Approximate values from a learned model.

ML-r²SCAN+rVV10 with HSE06 band edges run on perovskite YScO3(100) deposited on tetragonal HfO2(101) finished: valence offset (film less substrate) = 0.2 eV